Ba2TeMo2Se7 (Pmn21) | ML-r2SCAN+rVV10 | estimated energy band gap: 0.78 eV
magnesium gallium oxide (Mg5Ga9O17) (P-1) | ML-r2SCAN | estimated energy band gap: 0.58 eV